Rough figures, taken from calculations and perturbed at random

{"compound": "diamond cubic Si", "system": "Pt–Bi complex (Pt_Si–Bi_Si)", "method": "approximate DFT-HSE06", "remark": "Bi_Si–Pt_Si(-1) has rearranged away from the named sites; Bi_Si–Pt_Si(-2) has rearranged away from the named sites; at or just beyond a band edge in HSE06", "transition level ε(−/2−) measured from the VBM [eV]": 1.35}